A fitted model's guesses for possibly hypothetical materials (not first-principles results):

| formula | functional | remark | static dielectric constant |
|---|---|---|---|
| amorphous Y54C19Hf14Bi13 oxide | ML-r²SCAN | a learned potential made the glass | 18 |
| amorphous In57B39Ta4 oxynitride with 19% N | ML-r²SCAN | a learned potential made the glass | 14 |
| amorphous Co54B46 at 1.923 g/cm³ | ML-r²SCAN | a learned potential made the glass | 14 |
| Zr0.54Y0.24La0.22O1.77 glass | ML-r²SCAN | a learned potential made the glass | 23 |
| Hf0.6Si0.32Pb0.08O1.92 glass | ML-r²SCAN | a learned potential made the glass | 13 |
| amorphous Zn66Al21Sb13 oxide | ML-r²SCAN | a learned potential made the glass | 12 |
| Mg0.7B0.3O1.15 glass | ML-r²SCAN | a learned potential made the glass | 8 |
| amorphous Nb71Y29 oxynitride with 30% N | ML-r²SCAN | a learned potential made the glass | 27 |
| Ba0.54Hf0.46O1.46 glass | ML-r²SCAN | a learned potential made the glass | 15 |
| Al0.7Ga0.25Si0.05O1.525 glass | ML-r²SCAN | a learned potential made the glass | 9 |
| amorphous Hf38Y34Al28 oxide | ML-r²SCAN | a learned potential made the glass | 16 |
| amorphous Ni71B29 oxynitride with 32% N | ML-r²SCAN | a learned potential made the glass | 11 |
| amorphous Hf78Ta12Si10 oxide | ML-r²SCAN | a learned potential made the glass | 17 |
| La0.75Si0.19Hf0.06O1.625 glass | ML-r²SCAN | a learned potential made the glass | 22 |
| Si0.59B0.3P0.08Al0.03O1.875 glass | ML-r²SCAN | a learned potential made the glass | 3.8 |
| As19Ge37Se31Te13 glass | ML-r²SCAN | a learned potential made the glass | 18 |
| Zr0.52Si0.3Y0.18O1.91 glass | ML-r²SCAN | a learned potential made the glass | 15 |
| amorphous Ge21In24Y55 | ML-r²SCAN | a learned potential made the glass | 19 |
| Ge0.8Al0.2OxNy glass (N/(N+O) = 0.16) | ML-r²SCAN | a learned potential made the glass | 8 |
| Ta28Zr72 glass (mass density 2.971 g cm⁻³) | ML-r²SCAN | a learned potential made the glass | 18 |
| Si0.8Ta0.2OxNy glass (N/(N+O) = 0.84) | ML-r²SCAN | a learned potential made the glass | 11 |
| Si0.52Sn0.48O2 glass | ML-r²SCAN | a learned potential made the glass | 8 |
| non-crystalline ZrO2-La2O3-Y2O3-SiO2 (molar ratio 45.9:22.3:12.8:18.9) | ML-r²SCAN | a learned potential made the glass | 21 |
| amorphous Hf63La37 oxide | ML-r²SCAN | a learned potential made the glass | 21 |